Estimates for ideal, clean interfaces

{"formula": "L12 NbRh₃ (100)/cubic InSb (110) interface", "xc": "surrogate r2SCAN+rVV10", "remark": "this method failed a lab check: work of separation", "work of separation [J m⁻²]": 2.74}
{"formula": "tetragonal Cr₅B₃ (101)/cubic Yb (100) interface", "xc": "surrogate r2SCAN+rVV10", "work of separation [J m⁻²]": 2.85}
{"formula": "tetragonal TaO₂ (110)/TaN (101̄1) [P6̄m2] interface", "xc": "surrogate r2SCAN+rVV10", "work of separation [J m⁻²]": 2.95}
{"formula": "FeB-type ZrGe (110)/cubic ScAl₃ (100) interface", "xc": "surrogate r2SCAN+rVV10", "work of separation [J m⁻²]": 2.14}